Estimates for ideal, clean interfaces

Formula	Theory	Remark	Work of separation [J/m²]
Pd3Sn (111) on GaAsO4 (0001)	ML-predicted r²SCAN+rVV10	this method failed a lab check: work of separation	1.3
P42/nmc Nb4O5(101) on Pmn21 Cu2HgSiSe4(010)	ML-predicted r²SCAN+rVV10	this method failed a lab check: work of separation	1.4
Fm-3m TbN(100) on Fm-3m MgSe(100)	ML-predicted r²SCAN+rVV10	-	0.7
Nb (100) on Te (10-10)	ML-predicted r²SCAN+rVV10	this method failed a lab check: work of separation	3.6
Y5Si3 (0001) on AlSb (111)B	ML-predicted r²SCAN+rVV10	this method failed a lab check: work of separation	2
In (001) on MgWO4 (010)	ML-predicted r²SCAN+rVV10	this method failed a lab check: work of separation	0.3
IrO2 (110) on Os (10-10)	ML-predicted r²SCAN+rVV10	-	3
Zr5Te4 (110) on RuB2 (100)	ML-predicted r²SCAN+rVV10	-	1.9
Sb (01-15) on ZnSe (100)	ML-predicted r²SCAN+rVV10	this method failed a lab check: work of separation	0.4
TiGa3 (101) on Mo5Si3 (110)	ML-predicted r²SCAN+rVV10	-	3.7
Cmce CoGe2(110) on Pm-3m YB6(110)	ML-predicted r²SCAN+rVV10	-	2.9
Hf3Al3C5 (0001) on MgTiO3 (0001)	ML-predicted r²SCAN+rVV10	this method failed a lab check: work of separation	2.2
GeAsSe (001) on Mg2V2O7 (010)	ML-predicted r²SCAN+rVV10	-	0.3
ThCu2P2 (0001) on cubic PbTiO3 (110)	ML-predicted r²SCAN+rVV10	-	0.7
Ta2Se (001) on Ca (111)	ML-predicted r²SCAN+rVV10	-	1.4
V(110) on Na2O(111) (antifluorite structure)	ML-predicted r²SCAN+rVV10	this method failed a lab check: a work of adhesion's change between two substrates	0.4